Estimates from a network trained on simulations for known or invented materials (not first-principles results):

[ML-r2SCAN+rVV10] ZrNa2F6 [P-31m]: hole mass (along c) = 5.7 m_e
[ML-r2SCAN+U+rVV10] Cs5YBr8 [Cmmm]: hole mass (along c) = 5.9 m_e
[ML-r2SCAN+rVV10] IrNa2H7 [C2/c]: hole mass (along c) = 3.0 m_e
[ML-r2SCAN+U] MnCaTeO6 [P-31c]: hole mass (along c) = 6.7 m_e
[ML-r2SCAN+rVV10] PbPdS3 [Cmc21]: hole mass (along c) = 0.88 m_e
[ML-r2SCAN+rVV10] CuTl3Br5 [I4/mcm]: hole mass (along c) = 1.97 m_e
[ML-r²SCAN] SnBaLi2F8 [I-4]: hole mass (along c) = 21.0 m_e
[ML-r²SCAN] Pb3CaSr2O9 [Cm]: hole mass (along c) = 1.58 m_e
[ML-r²SCAN] TiAgYS4 [Imma]: hole mass (along c) = 0.60 m_e
[ML-r²SCAN] YAg2KF6 [Cm]: hole mass (along c) = 6.9 m_e
[ML-r2SCAN+rVV10] Y2TeO2 [Immm]: hole mass (along c) = 3.4 m_e
[ML-r²SCAN] HgRb2H4 [Pnma]: hole mass (along c) = 2.91 m_e